{"formula": "FeGe on a ZnTe (001) substrate", "xc": "ML-r2SCAN", "γ_int [J/m²]": 1.58}
{"formula": "TiPt8 on Ga2AsP(110)", "xc": "ML-r2SCAN", "γ_int [J/m²]": 0.08}
{"formula": "CaGe₂ on a ZnSe (001) substrate", "xc": "ML-r2SCAN", "γ_int [J/m²]": -1.18}
{"formula": "ZrB2 on 3C-SiC(110)", "xc": "ML-r2SCAN", "γ_int [J/m²]": 3.11}